Within ML-r2SCAN with hybrid band edges, amorphous In0.9Si0.1O1.55 on Si (remark: a learned potential made the glass; this method failed a lab check) is found to have a conduction-band offset ΔEc (In0.9Si0.1O1.55 relative to Si) of -1.26 eV.
Within ML-r2SCAN with hybrid band edges, amorphous Hf0.7Tb0.3O1.85 on monolayer WSe2 (remark: a learned potential made the glass; this method failed a lab check; 4f levels left out) is found to have a conduction-band offset ΔEc (Hf0.7Tb0.3O1.85 relative to WSe2) of 2.01 eV.